Estimated by a model fitted to DFT

[ML-HSE06] monoclinic HfO2, B substituting for Hf next to an Y_Hf substitution: neutral-state association energy = 1.6 eV
[ML-HSE06] bixbyite Y2O3, Hf at a site normally held by Y and substitutional Ti on the Y site on neighbouring sites: binding energy (positive if they attract) (Hf_Y(+1) + Ti_Y(+1) → Hf_Y–Ti_Y(+2)) = -0.04 eV
[ML-estimated HSE06] InGaZnO4 (P2/m), nearest-neighbour configuration of one Mg atom in place of a host In atom and O at an interstitial site, an ordered alloy: binding energy for Mg_In(0) + O_i(+1) → Mg_In–O_i(+1) = 0.92 eV
[surrogate HSE06] diamond, nearest-neighbor pair of Bi substituting for C and substitutional Al on the C sublattice: stabilization energy of the pair in Al_C(-1) + Bi_C(+1) → Al_C–Bi_C(0) = 1.02 eV
[surrogate HSE06] wurtzite BeO, H_i interstitial beside Ti on the Be site: fixed-charge binding energy for Ti_Be(-2) + H_i(-1) → Ti_Be–H_i(-3) = 0.17 eV
[ML-estimated HSE06] α-Al2O3, O_Al-Y_Al complex: energy gain upon O_Al(+2) + Y_Al(0) → O_Al–Y_Al(+2) = 0.88 eV
[surrogate HSE06] β-Ga2O3, first-neighbour pair formed by the Ga interstitial and an extra Co atom between lattice sites: binding energy with the Fermi level at the host's own trapped hole's level = -1.63 eV
[surrogate HSE06] wurtzite GaN (P63mc), one Cu atom in an interstitial position as a nearest neighbour of a single Si atom replacing Ga: neutral binding energy = 0.93 eV